Approximate values: calculated results with some random noise added.

The value we adopt for the approximate r2SCAN+rVV10 with HSE06 band edges Schottky barrier Φp of MAX-phase Ti2GaN (0001) on top of tetragonal Zr3GeO8 (101) (remark: this method failed a lab check: a barrier's change between two metals on one substrate) is 4.71 eV.
The short answer is that the approximate HSE06 donor level (+/0) above Ev for the (O_N + O_N) complex in h-BN (P63/mmc) is about 3.31 eV.
The metastable acceptor level (0/-) below Ec obtained with approximate HSE06 for a H_i center in cubic O3Y2 (Ia-3) is 3.59 eV.
When an interfacial B_Ge or B_Si defect in the Ge/Si(001) heterostructure (1.69·10¹⁴ at./cm²) is treated with approximate r2SCAN, the relative energy E_rel on an interior Ge lattice site (main interface site taken as zero) is about -0.1 eV.
For the migration energy barrier along the [0 0 1] direction of Ti-vacancy-assisted migration of Ti-site Hf in rutile O2Ti (net charge -4), approximate HSE06 yields about 2.2 eV.
Approximate r2SCAN shift in band alignment of InAs with respect to GaSb for the InAs/GaSb(001) heterojunction with an interfacial P_Sb defect (1.33·10¹⁴ at./cm²): 0.0 eV.
The predicted Schottky barrier Φn for Ccce AuSn4(001) on P-4m2 InGaP2(100) [zincblende (110)] (remark: this method failed a lab check: a barrier's change between two metals on one substrate), using approximate r2SCAN+rVV10 with HSE06 band edges, is 0.69 eV.
